Surrogate-model predictions for possibly hypothetical materials.

With ML-DFT-r2SCAN, we obtain for a-Co–Fe–B (73 at.% Co, 20 at.% Fe and 7 at.% B) (remark: a learned potential made the glass) a volumetric mass density of 8.45 g/cm3.

With ML-r2SCAN+rVV10, we obtain for glassy La–Ga–P–Se (22 at.% La, 17 at.% Ga, 47 at.% P and 14 at.% Se) (remark: a learned potential made the glass) a volumetric mass density of 4.88 g/cm3.

With ML-r2SCAN+rVV10, we obtain for amorphous Zn57Ge30Sb13 oxide (remark: a learned potential made the glass) a volumetric mass density of 5.32 g/cm3.

With ML-r2SCAN+rVV10, we obtain for glassy SnWZnGaOx (Sn:W:Zn:Ga = 44:30:21:5) (remark: a learned potential made the glass) a volumetric mass density of 6.35 g/cm3.

With ML-r2SCAN+rVV10, we obtain for glassy Zn–Nb–Se (46 at.% Zn, 25 at.% Nb and 29 at.% Se) (remark: a learned potential made the glass) a volumetric mass density of 6.40 g/cm3.

With ML-r2SCAN+rVV10, we obtain for amorphous Si68Ni32 oxynitride with 15% N (remark: a learned potential made the glass) a volumetric mass density of 2.98 g/cm3.

With ML-r2SCAN+rVV10, we obtain for glassy As–P–Te–Se (14 at.% As, 3 at.% P, 26 at.% Te and 57 at.% Se) (remark: a learned potential made the glass) a volumetric mass density of 4.73 g/cm3.

Calculations on glassy SiCaZrHfOx (Si:Ca:Zr:Hf = 35:28:22:15) with ML-r2SCAN+rVV10 (remark: a learned potential made the glass) yield a volumetric mass density of 4.31 g/cm3.

With ML-DFT-r2SCAN, we obtain for amorphous Fe68Al23Mo9 (remark: a learned potential made the glass) a volumetric mass density of 6.83 g/cm3.

Calculations on glassy Ga–Te–Se (30 at.% Ga, 48 at.% Te and 22 at.% Se) with ML-r2SCAN+rVV10 (remark: a learned potential made the glass) yield a volumetric mass density of 5.19 g/cm3.

Calculations on amorphous Ta52Ni48 oxide with ML-r2SCAN+rVV10 (remark: a learned potential made the glass) yield a volumetric mass density of 7.30 g/cm3.

With ML-r2SCAN+rVV10, we obtain for glassy Ga-In-Sn-O (cation ratio Ga:In:Sn = 58:21:21) (remark: a learned potential made the glass) a volumetric mass density of 5.99 g/cm3.

Calculations on glassy YSrOx (Y:Sr = 70:30) with ML-r2SCAN+rVV10 (remark: a learned potential made the glass) yield a volumetric mass density of 4.81 g/cm3.

Calculations on glassy HfAlTaSiOx (Hf:Al:Ta:Si = 35:28:20:17) with ML-r2SCAN+rVV10 (remark: a learned potential made the glass) yield a volumetric mass density of 6.37 g/cm3.

With ML-DFT-r2SCAN, we obtain for a-Co–Zr–Mo (77 at.% Co, 15 at.% Zr and 8 at.% Mo) (remark: a learned potential made the glass) a volumetric mass density of 8.59 g/cm3.

Calculations on glassy Ti-Ta-O-N (cation ratio Ti:Ta = 63:37, N/(N+O) = 0.43) with ML-r2SCAN+rVV10 (remark: a learned potential made the glass) yield a volumetric mass density of 6.20 g/cm3.

With ML-r2SCAN+rVV10, we obtain for glassy Si-Ca-O-N (cation ratio Si:Ca = 52:48, N/(N+O) = 0.22) (remark: a learned potential made the glass) a volumetric mass density of 2.88 g/cm3.

Calculations on amorphous Ni87Ta13 oxide with ML-r2SCAN+rVV10 (remark: a learned potential made the glass) yield a volumetric mass density of 6.49 g/cm3.

Calculations on glassy Si-B-Al-O-N (cation ratio Si:B:Al = 57:22:21, N/(N+O) = 0.4) with ML-r2SCAN+rVV10 (remark: a learned potential made the glass) yield a volumetric mass density of 2.59 g/cm3.

With ML-r2SCAN+rVV10, we obtain for glassy Ta–Te–Se (31 at.% Ta, 56 at.% Te and 13 at.% Se) (remark: a learned potential made the glass) a volumetric mass density of 7.46 g/cm3.

With ML-DFT-r2SCAN, we obtain for a-W–Ta–Si (54 at.% W, 11 at.% Ta and 35 at.% Si) (remark: a learned potential made the glass) a volumetric mass density of 14.07 g/cm3.

With ML-DFT-r2SCAN, we obtain for a-Co–Ta–Si–B (61 at.% Co, 9 at.% Ta, 15 at.% Si and 15 at.% B) (remark: a learned potential made the glass) a volumetric mass density of 9.07 g/cm3.

With ML-r2SCAN+rVV10, we obtain for amorphous Mo55La18Si14Bi13 oxide (remark: a learned potential made the glass) a volumetric mass density of 5.40 g/cm3.

Calculations on amorphous Hf67Ba28La5 oxynitride with 40% N with ML-r2SCAN+rVV10 (remark: a learned potential made the glass) yield a volumetric mass density of 7.97 g/cm3.

With ML-DFT-r2SCAN, we obtain for glassy W–Si (54 at.% W and 46 at.% Si) (remark: a learned potential made the glass) a volumetric mass density of 12.68 g/cm3.

With ML-r2SCAN+rVV10, we obtain for amorphous Al66Si34 oxynitride with 20% N (remark: a learned potential made the glass) a volumetric mass density of 2.95 g/cm3.

With ML-r2SCAN+rVV10, we obtain for glassy Ge–Sb–Se (8 at.% Ge, 52 at.% Sb and 40 at.% Se) (remark: a learned potential made the glass) a volumetric mass density of 5.49 g/cm3.

With ML-r2SCAN+rVV10, we obtain for glassy TaAlInOx (Ta:Al:In = 54:39:7) (remark: a learned potential made the glass) a volumetric mass density of 6.32 g/cm3.

With ML-DFT-r2SCAN, we obtain for a-Fe–Co–B (52 at.% Fe, 32 at.% Co and 16 at.% B) (remark: a learned potential made the glass) a volumetric mass density of 7.80 g/cm3.

Calculations on glassy Al-La-O-N (cation ratio Al:La = 85:15, N/(N+O) = 0.42) with ML-r2SCAN+rVV10 (remark: a learned potential made the glass) yield a volumetric mass density of 3.81 g/cm3.

With ML-r2SCAN+rVV10, we obtain for amorphous Ta63Hf37 oxynitride with 36% N (remark: a learned potential made the glass) a volumetric mass density of 9.31 g/cm3.

Calculations on glassy Zn/In-doped SnO2 (9 cation % Zn and 6 cation % In) with ML-r2SCAN+rVV10 (remark: a learned potential made the glass) yield a volumetric mass density of 6.54 g/cm3.